Learned estimates of DFT results for known or invented materials (not calculations):

With ML-r2SCAN, we obtain for La18Mn2Ag15Ru (R-3m) a ħω_p of 2.49 eV.
Calculations on cubic NbN(100) on a trigonal Sm₂O₂Se(011̄1) substrate with ML-r²SCAN+rVV10 (remark: this method failed a lab check) yield a separation work of 1.12 J/m2.
Calculations on the (010) face of orthorhombic Cr₂GeO₄ (Fddd, #70) (from the bulk band edges) with ML-r²SCAN+U yield a valence band maximum below the vacuum level of 5.90 eV.
Calculations on the (110) face of orthorhombic GaNaOS (Cmc2₁, #36) with ML-r²SCAN+rVV10 yield a specific surface energy of 0.69 J/m2.
With ML-BEEF-vdW, on RPBE's structures, we obtain for the (101̄7) face of rhombohedral Sn₆Co₃VTe₆ (R3̄, #148) an E_ads(O) from BEEF-vdW of -0.12 eV.
Calculations on AgHg2AlSe2S2 (Cm) with ML-HSE06 yield an estimated band gap of 0.92 eV.
With ML-r²SCAN+rVV10 with HSE06 band edges, we obtain for the hexagonal Cr₂AlC(0001)/trigonal SrSb₂O₆(112̄0) interface, lattice match 2 (remark: this method failed a lab check) a φBn of 0.70 eV.
With ML-r²SCAN+rVV10, we obtain for amorphous silicon-tellurium-sulfur (22 at.% Si, 52 at.% Te and 26 at.% S) (remark: a learned potential made the glass) a density of 4.01 g cm⁻³.
Calculations on Na4B5C5 (Ima2) with ML-r²SCAN, quasi-harmonic to first order yield a mean linear thermal expansion coefficient at 300 K from r2SCAN of 10.5 ppm/K.
Calculations on amorphous Si18Ba10Se72 with ML-r²SCAN+rVV10 (remark: a learned potential made the glass) yield an energy of formation of -0.50 eV/atom.
With ML-r²SCAN+rVV10 with HSE06 band edges, we obtain for the hexagonal WS₂(0001)/cubic RuGe(110) heterojunction a valence band offset ΔEv (positive if lower in the substrate) of -0.40 eV.
Calculations on a neutral barium vacancy (VBa) in rhombohedral PtIrBa₃ (R3̄m, #166) (Ba-rich conditions) with ML-r²SCAN+rVV10 yield a formation enthalpy of 2.25 eV.
With ML-r²SCAN+rVV10, we obtain for Ba5Sr2Bi2PbS11 (C2/m) an electron effective mass of 0.43 mₑ.
With ML-r²SCAN+rVV10, we obtain for PbBiHfSe4Cl (P21/c) a bulk modulus B0 of 34.8 GPa.
With ML-r²SCAN with HSE06 band edges, we obtain for interstitial Se in CaMg3Ge4Se8 (Pna21) (remark: further charges may be stable) a (+1/0) charge transition level above the VBM of 0.19 eV.
Calculations on lithium hopping between interstitial positions in monoclinic Mn₂VLiO₆ (C2/c, #15) (ion charge: 1, path: the easiest) with ML-HSE06 on a learned potential's paths yield an activation energy for migration of 0.37 eV.